crystal; space group; system; theory; remark; result
interface of Ga0.625Al0.375As with Al0.5In0.5As, coherently strained to (001)-oriented In0.8125Ga0.1875P; -; -; ML-HSE06 + SOC; this method failed a lab check; CBO (In0.5Al0.5As relative to Al0.375Ga0.625As) -0.10 eV
AgRhCoF6; C2/c; -; ML-r²SCAN+U; -; enthalpy of formation -1.84 eV atom⁻¹
cubic Ir; Fm-3m; dilute In dopant; ML-r2SCAN; -; E_sol relative to the pure solute element 0.51 eV
ReSbSiO8; C2221; neutral Si vacancy, Si-rich; ML-r2SCAN; -; defect formation enthalpy ΔHf 12.33 eV
cubic FeRhPtNi; F-43m; -; ML-r2SCAN; -; unscreened plasma frequency 5.46 eV
interface of Al0.625In0.375As with Al0.875Ga0.125As0.5Sb0.5, coherently strained to (110)-oriented InP; -; -; ML-HSE06 + SOC; this method failed a lab check; CBO (Al0.875Ga0.125As0.5Sb0.5 relative to In0.375Al0.625As) 0.28 eV
La2MgZnTe5; Cmc21; Co on Zn's site; ML-HSE06; further charges may be stable; donor level (1+/0) above Ev 0.01 eV
In2SbCl4; I4/mmm; -; ML-HSE06; -; predicted electronic band gap 0.00 eV
Ca3Zn3Sn6Bi4Te18; P-1; -; ML-r²SCAN+rVV10; -; electron effective mass m* 0.30 m_0
interface of In0.5Ga0.5As0.375P0.625 with Ga0.9375Al0.0625As, coherently strained to (001)-oriented GaAs; -; -; ML-HSE06 + SOC; this method failed a lab check; VBO (In0.5Ga0.5As0.375P0.625 relative to Al0.0625Ga0.9375As) -0.16 eV
tetragonal Mn2CrB9Mo3C9; P4/mmm; -; ML-r2SCAN; -; unscreened plasma frequency 2.66 eV
orthorhombic Mg2Zn3Te5; Pbca; -; ML-r²SCAN+rVV10; -; electron effective mass m* 0.199 m_0
cubic InBi3; Im-3m; -; ML-PBEsol + SOC; -; electrical resistivity at 300 K 24.2 uOhm cm
amorphous hafnium tantalum lanthanum oxide (La/(Hf+Ta+La) = 0.04, Ta/(Hf+Ta+La) = 0.03); -; -; ML-r²SCAN+rVV10; a learned potential made the glass; formation energy -3.72 eV atom⁻¹
interface of InP0.25As0.75 with In0.375Ga0.625As0.3125Sb0.6875, coherently strained to (110)-oriented InAs; -; -; ML-HSE06 + SOC; this method failed a lab check; CBO (In0.375Ga0.625As0.3125Sb0.6875 relative to InAs0.75P0.25) 0.45 eV
cubic Ca8Pt; Fm-3m; -; ML-r2SCAN; -; electrical resistivity at 300 K 18.7 uOhm cm